Estimated by a model fitted to DFT

Crystal & Space group & System & Functional & Remark & Result \\
\hline
4H-SiC & - & 1NN complex of a single N interstitial with Be occupying one Si site & ML-estimated HSE06 & shallow levels aren't counted & ε(+1/0) referenced to the valence band edge 0.78 eV \\
bixbyite In2O3 & Ia-3 & first-neighbour pair formed by the N-on-O substitution and the Cl_O substitutional defect & surrogate HSE06 & shallow levels aren't counted & E(+2/+1) − E_VBM 1.27 eV \\